Q: What does ML-r2SCAN+U+rVV10 give for VN(SeN₃)·H₂N (P1̄, #2) (remark: without LO-TO splitting)?
A: The highest zone-center phonon frequency is 3658 cm-1.